Machine-learning estimates, not calculations

formula & method & remark & ideal work of separation (W$_{sep}$) [J m-2] \\
\hline
Sr$_2$Ge(001) (Pnma)/SrCaGe(001) (Pnma) & ML-r2SCAN+rVV10 & - & 1.44 \\
TaS$_2$(0001) (P6$_3$/mmc)/SrTiO$_3$(100) (Pm$\bar{3}$m) & ML-r2SCAN+rVV10 & this method failed a lab check: work of separation & 0.65 \\
NiB(111) (Cmcm)/NdScO$_3$(100) (Pnma) & ML-r2SCAN+rVV10 & this method failed a lab check: work of separation & 1.58 \\
Pnma FeB(001) on P63/mmc Mg(10-10) & ML-r2SCAN+rVV10 & - & 2.18 \\
Zn(0001) (P6$_3$/mmc)/Ba$_2$ZnAs$_2$(010) (Ibam) & ML-r2SCAN+rVV10 & this method failed a lab check: work of separation & 0.92 \\
Pm-3m CoGa(110) on P42/mnm RuIn3(101) & ML-r2SCAN+rVV10 & this method failed a lab check: work of separation & 2.44 \\
BaNb$_2$O$_6$(010) (C222$_1$)/BaCu$_4$S$_3$(010) (Cmcm) & ML-r2SCAN+rVV10 & - & 0.69 \\
BaZrO$_3$(100) (Pm$\bar{3}$m)/Ca$_4$Sb$_2$O(001) (I4/mmm) & ML-r2SCAN+rVV10 & - & 0.89 \\